YCuAu (space group P-6m2), (11-21) slab by ML-r2SCAN meta-GGA => DFT-r2SCAN NH$_3$ adsorption energy -0.96 eV
Mo$_3$Cr$_3$B$_4$ (space group Amm2), (122) slab by ML-r2SCAN meta-GGA => E$_{ads}$(N) from r2SCAN -1.81 eV